crystal & theory & interlayer distance at the interface [Å] \\
\hline
TiN (001) on Ta$_3$N$_5$ (011) (pseudobrookite type) & ML-r²SCAN+rVV10 & 1.7 \\
Ta (110) on N-terminated MoN (11$\bar{2}$0) (δ-MoN type) & ML-r²SCAN+rVV10 & 1.0 \\
Ni(001) on Ta2C(01−11) (anti-CdI2 structure) & ML-r²SCAN+rVV10 & 1.9 \\
AgMg (110) on YF$_3$ (001) (β-YF3 type) & ML-r²SCAN+rVV10 & 1.9 \\